trigonal ZrSe2 (0001) grown on hexagonal WSe2 (0001) / ML-r2SCAN+rVV10 with HSE06 band edges / valence band offset ΔEv (positive if lower in WSe2): -0.6 eV
cubic GaP (110) grown on SiHf2Br4 (110) (Pn-3m) / ML-r2SCAN+rVV10 with HSE06 band edges / valence band offset ΔEv (positive if lower in SiHf2Br4): -0.4 eV
cubic CaO (100) grown on tetragonal BaMoO4 (101) / ML-r2SCAN+rVV10 with HSE06 band edges / valence band offset ΔEv (positive if lower in BaMoO4): 2.0 eV
cubic PbTe (100) grown on rhombohedral MgB9N (0001) / ML-r2SCAN+rVV10 with HSE06 band edges / valence band offset ΔEv (positive if lower in MgB9N): 0.4 eV
orthorhombic CsO (011) grown on cubic CdTe (110) / ML-r2SCAN+rVV10 with HSE06 band edges / valence band offset ΔEv (positive if lower in CdTe): 0.9 eV
Pnma LaLuO3(100) on F-43m YNiSb(110) / ML-r2SCAN+rVV10 with HSE06 band edges / valence band offset ΔEv (positive if lower in YNiSb): -3.5 eV
cubic GaSb (110) grown on tetragonal CuBSe2 (101) / ML-r2SCAN+rVV10 with HSE06 band edges / valence band offset ΔEv (positive if lower in CuBSe2): 0.6 eV
cubic RbCl (100) grown on rock-salt HoN (100) / ML-r2SCAN+rVV10 with HSE06 band edges (remark: 4f levels left out) / valence band offset ΔEv (positive if lower in HoN): -4.2 eV
orthorhombic BaCO3 (001) grown on orthorhombic Ge2ON2 (100) / ML-r2SCAN+rVV10 with HSE06 band edges / valence band offset ΔEv (positive if lower in Ge2ON2): 1.3 eV
orthorhombic CuSbS2 (001) grown on rhombohedral Ga2O3 (0001) / ML-r2SCAN+rVV10 with HSE06 band edges / valence band offset ΔEv (positive if lower in Ga2O3): 2.0 eV
α-Mg3Sb2 (0001) grown on cubic Li3Sb (110) / ML-r2SCAN+rVV10 with HSE06 band edges / valence band offset ΔEv (positive if lower in Li3Sb): -0.1 eV
cubic Li2Te (111) grown on mullite-type Bi2Al4O9 (010) / ML-r2SCAN+rVV10 with HSE06 band edges / valence band offset ΔEv (positive if lower in Bi2Al4O9): 2.2 eV
cubic GeTe (100) grown on orthorhombic RuSb2 (101) / ML-r2SCAN+rVV10 with HSE06 band edges / valence band offset ΔEv (positive if lower in RuSb2): 0.3 eV
orthorhombic Si2N2O (110) grown on tetragonal PbTiO3 (100), fit 2 / ML-r2SCAN+rVV10 with HSE06 band edges / valence band offset ΔEv (positive if lower in PbTiO3): -0.2 eV
β-PbF2 (110) grown on β-Ba2TiO4 (10-1) / ML-r2SCAN+rVV10 with HSE06 band edges / valence band offset ΔEv (positive if lower in Ba2TiO4): -0.6 eV
cubic Rb2TeCl6 (100) grown on cubic ZnSe (110) / ML-r2SCAN+rVV10 with HSE06 band edges / valence band offset ΔEv (positive if lower in ZnSe): -1.1 eV